Read every value below as a machine-learned estimate of what the stated method would give, not as a calculation or measurement. Some random noise has been added.

The estimated r2SCAN data give the interfacial work of separation for the Sn(100)/W-ended tungsten carbide-type WC(0001) boundary decorated with 0.20 ML of Cr (remark: not checked against measurements) as about 2.7 J/m².
For Nb(110) on LaOCl(001) (matlockite structure) with O at a coverage of 0.89 ML trapped beneath the film (remark: not checked against measurements), the interfacial work of separation (both surfaces relaxed, impurity retained by the one that binds it more strongly) expected from estimated r2SCAN is 0.2 J/m².
Turning to the Sb(0001)/anti-CdI2-type Ta2C(01-11) interface with Cl at a coverage of 1.25 ML (remark: this method has passed no lab check, and failed one on pairs that react), the estimated r2SCAN+rVV10 film-substrate work of separation (including relaxation, with the impurity remaining on the surface where it is more stable) amounts to 0.4 J/m2.
Note that the estimated r2SCAN+rVV10 work of adhesion (energy per area to part the interface into relaxed surfaces, leaving the impurity where the energy is lower) for Os(0001)/HfO2(101) (tetragonal zirconia structure) with a sheet density of 1.3e15 F atoms per cm² between film and substrate (remark: this method failed a lab check: a work of adhesion's change between two substrates) is 1.57 J/m².
Within estimated r2SCAN, the film-substrate work of separation (including relaxation, with the impurity remaining on the surface where it is more stable) for Au(001) on polar orthorhombic hafnia-type ZrO2(210) with C at a dose of 6.9e14 cm^-2 between them (remark: not checked against measurements) comes to 0.0 J/m2.
With estimated r2SCAN, the work of separation (relaxed separated slabs minus the joined interface, per unit area, with the impurity on its preferred side) for the Ru(0001)/Y2SiO5(-111) (X2 oxyorthosilicate structure) interface after the addition of a sheet density of 4.0e14 Cr atoms per cm² (remark: not checked against measurements) is 1.3 J/m².
Property: interfacial work of separation (both surfaces relaxed, impurity retained by the one that binds it more strongly); system: Ir(111)/Ru-ended caesium chloride-type RuSi(111) with O at a coverage of 0.43 ML between film and substrate (remark: this method has passed no lab check, and failed one on pairs that react); estimated r2SCAN+rVV10 value: 2.0 J/m2.
Result for a layer of Ru(0001) on a substrate of Al2SiO5(001) (andalusite structure) with 4.1 atoms of C per square nanometre sandwiched between them (remark: not checked against measurements), estimated r2SCAN level, relaxed adhesion energy (work per area to split the interface, minimized over which surface keeps the impurity): 0.5 J/m².
The work of separation that estimated r2SCAN assigns to Al(001)/HfC(110) (rock salt structure) with 13.2 atoms/nm² of S between film and substrate (remark: not checked against measurements) is about 1.39 J/m².
The estimated r2SCAN functional places the relaxed film-substrate work of separation for Ag(111) in contact with Ta3N5(110) (pseudobrookite structure) across an interface containing 0.31 ML of S (remark: not checked against measurements) at 0.3 J/m².
When Rh(111)/O-ended delafossite-type PtCoO2(0001) with S at a dose of 1.5e15 cm^-2 between film and substrate (remark: this method has passed no lab check, and failed one on pairs that react) is treated with estimated r2SCAN+rVV10, the work of separation after relaxation is about 0.9 J/m2.
The estimated r2SCAN data give the work of separation for a layer of TiN(001) on a substrate of CrB-type VB(111) with Cl at a coverage of 0.42 ML sandwiched between them (remark: not checked against measurements) as 0.5 J/m².
For Mo(110) on ZrO2(210) (polar orthorhombic hafnia structure) with 3.4 N atoms per square nanometre where the two meet (remark: this method failed a lab check: a work of adhesion's change between two substrates), the relaxed separation energy per unit area expected from estimated r2SCAN+rVV10 is 1.4 J/m².
For the Ag(001)/scheelite-type HfGeO4(001) junction incorporating O impurities at 6.8e14 cm⁻² (remark: this method failed a lab check: a work of adhesion's change between two substrates), estimated r2SCAN+rVV10 gives the relaxed separation work as about 0.5 J/m².
The estimated r2SCAN+rVV10 prediction for the relaxed separation work of the Pt(111)/ZrO2(001) (baddeleyite structure) stack with S at an areal density of 5.6 nm^-2 between the layers (remark: this method failed a lab check: a work of adhesion's change between two substrates) is about 0.7 J/m2.
Result for Ag(111) deposited over 5.7 atoms/nm² of Mn on LaScO3(001) (orthorhombic perovskite structure) (remark: this method failed a lab check: a work of adhesion's change between two substrates), estimated r2SCAN+rVV10 level, film-substrate work of separation (including relaxation, with the impurity remaining on the surface where it is more stable): about 1.55 J/m2.
The table lists the estimated r2SCAN+rVV10 relaxed interfacial work of separation for Ti(0001) on β-YF3-type YF3(001) with 6.9e14 atoms/cm² of Mn between them (remark: this method failed a lab check: a work of adhesion's change between two substrates) as about 1.1 J/m².
